Estimated by a model fitted to DFT

crystal & space group & case & method & remark & result \\
\hline
monoclinic ZrO2 & P21/c & substitutional W on the Zr site as a nearest neighbour of Mg on the Zr sublattice & ML-HSE06 & shallow levels aren't counted & location of ε(-2/-3) above the valence band edge 5.16 eV \\
anatase TiO2 & - & complex of substitutional Fe on the Ti sublattice and Li in place of one Ti atom & ML-HSE06 & shallow levels aren't counted & thermodynamic charge transition level (-1/-2) from the valence band 1.53 eV \\
rutile SnO2 & - & Zn on Sn's site next to interstitial Na & ML-predicted HSE06 & shallow levels aren't counted & 0/-1 ionization level above the VBM 0.82 eV \\
cubic Sc2O3 & Ia-3 & nearest-neighbor pair of a Co interstitial and an Y atom occupying a Sc site & surrogate HSE06 & shallow levels aren't counted & ε(-1/-2) − E_V 5.67 eV \\
diamond-cubic Ge & - & Sn-on-Ge substitution immediately neighbouring Mn substituting for Ge & surrogate HSE06 & - & neutral-state association energy 0.12 eV \\
Si & Fd-3m & Ga(i)(+3), diamond-cubic & surrogate r2SCAN & - & kinetic barrier to long-range diffusion 0.89 eV \\
bixbyite In2O3 & - & Y_In substitutional defect and the P_O substitutional defect side by side & ML-HSE06 & - & fixed-charge binding energy (q = -1) -0.44 eV \\
α-quartz SiO2 & - & complex of an Al atom occupying a Si site and a H interstitial & estimated HSE06 & shallow levels aren't counted & transition level above valence band (+1/0) 0.15 eV \\